Machine-learning estimates

[ML-r²SCAN] Ba4Sr4Ge4SN (F222), neutral N vacancy, N-rich: defect formation enthalpy ΔHf = 1.91 eV
[ML-r²SCAN+rVV10] Mg6S8Zr (Fm-3m), neutral S vacancy, S-rich: defect formation enthalpy ΔHf = 4.58 eV